Machine-learning estimates, not calculations

Calculations on C on the La sublattice paired with the Ag-on-La substitution at nearest-neighbour distance in hexagonal La2O3 with estimated HSE06 yield a binding energy (positive if they attract) (between neutral defects) of 4.46 eV.
Calculations on the first-neighbour pair formed by a single Li interstitial and one S atom in place of a host F atom in fluorite CaF2 with ML-predicted HSE06 yield a binding energy for S_F(0) + Li_i(+1) → S_F–Li_i(+1) of 0.37 eV.
With surrogate HSE06, we obtain for Be at a site normally held by Al and interstitial Fe side by side in α-Al2O3 a binding energy (positive if they attract) (between neutral defects) of 4.89 eV.
With ML-HSE06, we obtain for the S_O-Ni_i pair in bixbyite Sc2O3 a stabilization energy of the pair in S_O(0) + Ni_i(0) → S_O–Ni_i(0) of 0.54 eV.